PbTi3O7(001) on top of FeAs2(010) by ML-r²SCAN+rVV10 with HSE06 band edges → band offset VBM(film) − VBM(substrate) -1.39 eV
BaB2Se6(001) on top of Cu2ZnGeS4(001) by ML-r²SCAN+rVV10 with HSE06 band edges → band offset VBM(film) − VBM(substrate) -1.16 eV
CaAl4O7(110) on top of hexagonal MoTe2(0001) by ML-r²SCAN+rVV10 with HSE06 band edges → band offset VBM(film) − VBM(substrate) -1.76 eV
P63/mmc MoSe2(0001) on C2/m SrBi2O4(100) by ML-r²SCAN+rVV10 with HSE06 band edges → band offset VBM(film) − VBM(substrate) 0.28 eV
SrO(100) on top of Ca4Bi2O(001) by ML-r²SCAN+rVV10 with HSE06 band edges → band offset VBM(film) − VBM(substrate) -3.52 eV
hexagonal CdS(11-20) on top of La2Hf2O7(110) by ML-r²SCAN+rVV10 with HSE06 band edges → band offset VBM(film) − VBM(substrate) 0.99 eV
Pm-3m KZnF3(110) on Pnma Ca2Si(011), fit 3 by ML-r²SCAN+rVV10 with HSE06 band edges → band offset VBM(film) − VBM(substrate) -5.14 eV
Mg3Sb2(0001) on top of tetragonal BaTiO3(110) by ML-r²SCAN+rVV10 with HSE06 band edges → band offset VBM(film) − VBM(substrate) 3.42 eV
SnO2(100) on top of IrP3(100) by ML-r²SCAN+rVV10 with HSE06 band edges → band offset VBM(film) − VBM(substrate) -3.46 eV
hexagonal Si3N4(11-20) on top of Mg3Nb6O11(10-10) by ML-r²SCAN+rVV10 with HSE06 band edges → band offset VBM(film) − VBM(substrate) -2.18 eV
hexagonal MoS2(0001) on top of AgCoO2(0001) by ML-r²SCAN+rVV10 with HSE06 band edges → band offset VBM(film) − VBM(substrate) 0.29 eV
AlInAs2(100) [zincblende (110)] on top of NdCoO3(01-12) [R-3c] by ML-r²SCAN+rVV10 with HSE06 band edges (remark: 4f levels left out) → band offset VBM(film) − VBM(substrate) 1.54 eV